Surrogate-model predictions

wurtzite AlN, Hf on Al's site next to P on N's site / ML-HSE06 (remark: shallow levels aren't counted) / energy of the +1/0 transition below the conduction band bottom 1 eV
SnO in P4/nmm, Mn migration by the interstitial mechanism, tetragonal, charge 0 / ML-estimated HSE06 / diffusion barrier 0.54 eV
low quartz (SiO2), Be_i-O_i complex / ML-estimated HSE06 (remark: shallow levels aren't counted) / +2/+1 charge-state transition energy above the VBM 1.14 eV
crystalline InGaZnO4, with Ga and Zn ordered in rows, substitutional Zn on the Ga site as a nearest neighbour of the Zn_i defect / ML-predicted HSE06 / binding energy (positive if they attract) (Fermi level at the conduction band's bottom) 1.4 eV